# Predictions of a model fitted to DFT for materials that may not exist

CaAl4Se7 [Pmn21], Al_Ca / ML-hybrid DFT (HSE06) (remark: further charges may be stable) / (-1/0) acceptor level above the valence band: 2.34 eV
C3H4BN2Cl3 [P-1], S_Cl / ML-r²SCAN+rVV10 with HSE06 band edges (remark: further charges may be stable) / (-1/0) acceptor level above the valence band: 2.62 eV
Pt2SnO6 [C2/m], H_i / ML-hybrid DFT (HSE06) (remark: further charges may be stable) / (-1/0) acceptor level above the valence band: 2.65 eV
ScBiO3 [R-3], N_O / ML-hybrid DFT (HSE06) (remark: further charges may be stable) / (-1/0) acceptor level above the valence band: 1.22 eV
Mg2(BO3)F [Pnma], S on F's site / ML-r²SCAN with HSE06 band edges (remark: further charges may be stable) / (-1/0) acceptor level above the valence band: 2.35 eV
ZrGe2O6 [Pbcn], Sb_Ge / ML-DD-RSH-CAM (remark: further charges may be stable) / (-1/0) acceptor level above the valence band: 5.49 eV
orthorhombic scandium tungstate, Mg_Sc / ML-r²SCAN with HSE06 band edges (remark: further charges may be stable) / (-1/0) acceptor level above the valence band: 1.35 eV
Sr4P6O19 [P-1], N_O / ML-DD-RSH-CAM (remark: further charges may be stable) / (-1/0) acceptor level above the valence band: 3.71 eV
trititanium tetranitride (Ti3N4) [P63/m], Rh_Ti / ML-DFT (r2SCAN) (remark: further charges may be stable) / (-1/0) acceptor level above the valence band: 1.17 eV
InSiSe3 [P-31m], N_Se / ML-r²SCAN+rVV10 with HSE06 band edges (remark: further charges may be stable) / (-1/0) acceptor level above the valence band: 0.57 eV
LiSr3RuO6 [R-3c], Li_i / ML-hybrid DFT (HSE06) (remark: further charges may be stable) / (-1/0) acceptor level above the valence band: 2.90 eV
Cu2CdGeS4 [I-42m], Cu on Cd's site / ML-DD-RSH-CAM (remark: further charges may be stable) / (-1/0) acceptor level above the valence band: 0.88 eV